Estimates, from a fitted model

ML-estimated electron affinity EA [electron volts]
Cl3CsTe = 3.39
C2O3 = 2.84
cubic BaBr3H6NO (Pm-3m, no. 221) = 1.71
EuGa4Te7 = 4.08
Sr0.98Ba0.02Te = 2.47
Br3CGeH6N = 3.25
KI0.08Br0.92 = 0.92